| formula | method | remark | unrelaxed work of adhesion [J m-2] |
|---|---|---|---|
| AlRe/a-Al2O3, with 7 O/nm² at the interface | ML-DFT-r2SCAN | a learned potential made the glass | 2.6 |
| crystalline Mo3Nb on amorphous ZrO2 with 7 O/nm² between them | ML-DFT-r2SCAN | a learned potential made the glass | 2.8 |
| crystalline Lu/a-Al2O3 | ML-DFT-r2SCAN | a learned potential made the glass | 4.8 |
| Bi3Zr/a-HfO2 | ML-DFT-r2SCAN | a learned potential made the glass | 0.9 |
| Mg3Sc/a-ZrO2 | ML-DFT-r2SCAN | a learned potential made the glass | 2.6 |
| crystalline MoTiN2 on amorphous SiO2 | ML-DFT-r2SCAN | a learned potential made the glass | 0.8 |
| crystalline Hf3Ti/a-Al2O3, with 4.5 O/nm² at the interface | ML-DFT-r2SCAN | a learned potential made the glass | 2.9 |
| V3Ta/a-SiO2 | ML-DFT-r2SCAN | a learned potential made the glass | 2.6 |
| crystalline Zr3TaC4 on amorphous Al2O3 | ML-DFT-r2SCAN | a learned potential made the glass | 1.4 |
| Fe3Ag/a-ZrO2 | ML-DFT-r2SCAN | a learned potential made the glass | 0.8 |
| crystalline WAuN2 on amorphous Al2O3 with 4.5 O/nm² between them | ML-DFT-r2SCAN | a learned potential made the glass | 2.8 |
| largely disordered AlBa on amorphous Al2O3 | ML-DFT-r2SCAN | a learned potential made the glass | 2.1 |